{"compound": "Na2Ni2Y12O21", "space_group": "C2/c, No. 15", "system": "neutral O vacancy defect (Vac_O), at the O-rich extreme", "method": "ML-DFT (r2SCAN)", "defect formation energy [eV]": 5.76}
{"compound": "NpBr", "space_group": "R-3m, No. 166", "method": "ML-r2SCAN+D4", "shear modulus [GPa]": 13.0}
{"compound": "AlGeTe", "space_group": "P-3m1, No. 164", "system": "neutral Ge vacancy defect (Vac_Ge), at the Ge-rich extreme", "method": "ML-DFT (r2SCAN)", "defect formation energy [eV]": 2.04}
{"compound": "MgIr2Si", "space_group": "P4/mmm, No. 123", "method": "ML-DFT (r2SCAN)", "plasma frequency [eV]": 5.71}